Estimates, from a fitted model

Columns: ML-estimated T_m [kelvin]; ML-estimated elastic modulus E [GPa]; ML-estimated heat conductivity [W/(m K)]; ML-estimated formation enthalpy per atom [eV/atom]; ML-estimated isotropic shear modulus [GPa]
Na2NdCl5 [Pnma] = 811 31.9 0.9 -2.4 12.7
NaMn₃H₅S₂O₁₂ = 875 62 1.7 -1.7 25.3
K₀.₉₃Cs₀.₀₇Cl = 994 22.4 3.7 -2.3 8.9
K₀.₇₉Rb₀.₂₁Cl = 968 22.7 3.0 -2.3 9.1
Ge₇Ir₃ = 1483 217 4.7 -0.31 88
Cs₂EuBr₅ = 893 15.1 0.79 -2.1 5.8
ZnCu₂ = 1122 107 220 -0.10 40.0
OsBr₄ = 503 19.6 1.4 -0.31 7.4